Estimates, from a fitted model

ML-estimated Debye temperature [K]:
Ru4Bi12Ho = 170
Co3Al2La = 420
NbZn2Sn = 320
La0.9Ce0.1Cu0.97Sb2 = 230
Na0.99Te0.01 = 150
BNCl9C2 = 160
NiSrS2 = 330
Mg(MnP)6 = 530
Hf0.9Zr0.1 = 230
NdGe3Ru (I4mm) = 300
NiBiLi2 (F-43m) = 240
La6ErGe6 = 260
PdMnSi = 340
Ag6Ca2P5 = 230
Sr0.42Ni4Sb5.53Sn6.47 = 270
Ni2Al9Sr = 440
Tc2Sb3 = 270
SrCu2As1.73Sb0.27 = 230
Bi2Rh2Ba = 150
Zn11.7Cd1.3N2 (R-3m) = 260
Y3Co5O12 (Ia-3d) = 570
Zn3Li6Ge3Sb8 = 230
Ca3Sb4Au3 = 200
Na0.6Co0.25Mg0.75O2 (P63/mmc) = 510
CrGeSe3 = 230
Nb3AsSe3 = 280
CeCo2Al9 = 470
Au0.66Fe0.34 = 210
Fe3MgO = 480
Li2NaAs = 410
Cu4EuGe12 = 300
SrZn4 = 260